{"formula": "melt-quenched amorphous arsenic-antimony-selenium (25 at.% As, 24 at.% Sb and 51 at.% Se)", "xc": "ML-r2SCAN+rVV10", "remark": "a learned potential made the glass", "mass density (ρ) [g/cm3]": 4.9}